Estimated by a model fitted to DFT

Crystal, Method, Remark, Work of separation [J m⁻²]
BaF2 (111) [Fm-3m] covered by YB6 (111) [Pm-3m], ML-predicted r2SCAN+rVV10, this method failed a lab check: work of separation, 0.7